Calculated results with some random noise added

When a vacant oxygen site beside a Hf_La substitution in hexagonal La2O3 (P-3m1) is calculated with approximate HSE06, the depth of the +3/+2 level below the CBM is 1.54 eV.
We ran approximate HSE06 on a vacant O site and one Ca atom in place of a host Hf atom side by side in monoclinic HfO2 (remark: the host may rearrange around Ca_Hf–v_O(+2); a lower state of Ca_Hf–v_O(+2) may be missing) and found that its +2/0 level below the conduction band minimum is 4.74 eV.
When a F_O substitution in α-quartz SiO2 (P3221) is calculated with approximate HSE06, the depth of the +1/-1 level below the CBM is 2.7 eV.
When Mg substituting for Ga in the first coordination shell of Li substituting for Ga in wurtzite GaN is calculated with approximate HSE06, the energy of the -2/-3 transition below the conduction band bottom is 1.04 eV.
We ran approximate HSE06 on Ca on Y's site next to Hf on Y's site in bixbyite Y2O3 and found that its ε(0/-1) measured down from the conduction band edge is 0.35 eV.